Ca₂IrO₄ (space group I4/mmm) / ML-r²SCAN / least unscreened plasma energy over polarisations: 0.28 eV
Y₂RuGa₈ (space group P4/mmm) / ML-r²SCAN / least unscreened plasma energy over polarisations: 3.87 eV
ZnAu₈In₂ (space group Immm) / ML-r²SCAN / least unscreened plasma energy over polarisations: 6.23 eV
CaTi₂GaSbPb (space group P3m1) / ML-r²SCAN / least unscreened plasma energy over polarisations: 0.87 eV
Ni2In2Si (space group Pmmn) / ML-r²SCAN / least unscreened plasma energy over polarisations: 4.04 eV
TiNbSn (space group Cmcm) / ML-r²SCAN / least unscreened plasma energy over polarisations: 2.46 eV
YZrCI (space group P3m1) / ML-r²SCAN / least unscreened plasma energy over polarisations: 1.36 eV
W₃Nb₂Sn₃ (space group P6₃/mcm) / ML-r²SCAN / least unscreened plasma energy over polarisations: 2.24 eV
Hf₈TiAl₄Cu₂ (space group P3̄1m) / ML-r²SCAN / least unscreened plasma energy over polarisations: 1.92 eV
Ti₃Mn₈In (space group Cm) / ML-r²SCAN / least unscreened plasma energy over polarisations: 1.30 eV
Y₃Au₈Cu₃ (space group C2/m) / ML-r²SCAN / least unscreened plasma energy over polarisations: 3.51 eV
ZrHfIn (space group P63/mmc) / ML-r²SCAN / least unscreened plasma energy over polarisations: 3.24 eV
V₃CS (space group Cmcm) / ML-r²SCAN / least unscreened plasma energy over polarisations: 2.77 eV
Sr₆Ca₁₈BeZn₃Bi₈ (space group P1̄) / ML-r²SCAN / least unscreened plasma energy over polarisations: 0.88 eV
Ba₂S₆As₅ (space group I4/mmm) / ML-r²SCAN / least unscreened plasma energy over polarisations: 0.80 eV
Sc9Co3Te2AsSe6 (space group C2/m) / ML-r²SCAN / least unscreened plasma energy over polarisations: 0.87 eV
ZrRhAl₄Ga (space group P4/mmm) / ML-r²SCAN / least unscreened plasma energy over polarisations: 4.04 eV
USb2 (space group P4/nmm) / ML-r²SCAN / least unscreened plasma energy over polarisations: 1.09 eV
La₈PtAs₄S₃ (space group R3̄m) / ML-r²SCAN+rVV10 / least unscreened plasma energy over polarisations: 1.67 eV
ZrTiZnN (space group P6₃mc) / ML-r²SCAN / least unscreened plasma energy over polarisations: 2.63 eV
Pd₆AuBi₃ (space group C2/m) / ML-r²SCAN / least unscreened plasma energy over polarisations: 3.47 eV
NiSnP₂ (space group Pmm2) / ML-r²SCAN / least unscreened plasma energy over polarisations: 3.26 eV
La₃IrIn₃Ge₂ (space group P6̄2m) / ML-r²SCAN / least unscreened plasma energy over polarisations: 2.28 eV
LaCuAu (space group P-6m2) / ML-r²SCAN / least unscreened plasma energy over polarisations: 4.24 eV